{"compound": "PbSnP4N8", "space_group": "R3m, no. 160", "system": "Si substituting for P", "method": "an ML model of the study of a defect (r2SCAN+rVV10, against HSE06's band edges, with one trapped carrier's self-interaction removed)", "remark": "further charges may be stable", "E_form (mid-gap Fermi level, growth conditions favoring the defect) [eV]": 0.83}
{"compound": "Li3NpS4", "space_group": "P6, no. 168", "system": "native S interstitial, growth conditions giving the lowest defect formation energy", "method": "ML-r2SCAN with HSE06 band edges", "remark": "further charges may be stable", "defect formation energy E^f for a mid-gap Fermi level [eV]": 1.08}
{"compound": "langasite-type Sr3Al3NbSi2O14", "system": "Cu interstitial defect, growth conditions giving the lowest defect formation energy", "method": "ML-r2SCAN with HSE06 band edges", "remark": "further charges may be stable", "defect formation energy E^f for a mid-gap Fermi level [eV]": 1.86}
{"compound": "MgSiP2", "space_group": "I-42d, no. 122", "system": "S substituting for P, growth conditions giving the lowest defect formation energy", "method": "ML-r2SCAN with HSE06 band edges", "remark": "further charges may be stable", "defect formation energy E^f for a mid-gap Fermi level [eV]": 0.97}
{"compound": "MgNi7O8", "space_group": "Cm, no. 8", "system": "vacant Ni site, growth conditions giving the lowest defect formation energy", "method": "ML-r2SCAN with HSE06 band edges", "remark": "further charges may be stable", "defect formation energy E^f for a mid-gap Fermi level [eV]": 0.19}
{"compound": "Pb2BrCl3", "space_group": "C2/m, no. 12", "system": "Zn substituting for Pb", "method": "an ML model of the study of a defect (r2SCAN+rVV10, against HSE06's band edges)", "remark": "further charges may be stable", "E_form (mid-gap Fermi level, growth conditions favoring the defect) [eV]": 0.76}
{"compound": "Ba4Mg2Si2GeAs4P4", "space_group": "P2_1/c, no. 14", "system": "Al substituting for Si", "method": "an ML model of the study of a defect (r2SCAN+rVV10, against HSE06's band edges)", "remark": "further charges may be stable", "E_form (mid-gap Fermi level, growth conditions favoring the defect) [eV]": 0.20}
{"compound": "Be2SnSiAs4", "space_group": "I-4, no. 82", "system": "H interstitial defect, growth conditions giving the lowest defect formation energy", "method": "ML-r2SCAN with HSE06 band edges", "remark": "further charges may be stable", "defect formation energy E^f for a mid-gap Fermi level [eV]": 1.97}
{"compound": "InGaAs2", "space_group": "P-4m2, no. 115", "system": "Sn substituting for In, growth conditions giving the lowest defect formation energy", "method": "ML-r2SCAN+rVV10 with HSE06 band edges", "remark": "further charges may be stable", "defect formation energy E^f for a mid-gap Fermi level [eV]": -0.15}
{"compound": "Ga2SbAs", "space_group": "I-42d, no. 122", "system": "W substituting for Sb, growth conditions giving the lowest defect formation energy", "method": "ML-r2SCAN+rVV10 with HSE06 band edges", "remark": "further charges may be stable", "defect formation energy E^f for a mid-gap Fermi level [eV]": 2.76}
{"compound": "Ag2HfSe3", "space_group": "Cc, no. 9", "system": "F substituting for Se, growth conditions giving the lowest defect formation energy", "method": "ML-r2SCAN with HSE06 band edges", "remark": "further charges may be stable", "defect formation energy E^f for a mid-gap Fermi level [eV]": 1.44}
{"compound": "Mg2SnSiAs4", "space_group": "I-4, no. 82", "system": "vanadium substituting for Si, growth conditions giving the lowest defect formation energy", "method": "ML-r2SCAN+rVV10 with HSE06 band edges", "remark": "further charges may be stable", "defect formation energy E^f for a mid-gap Fermi level [eV]": 1.43}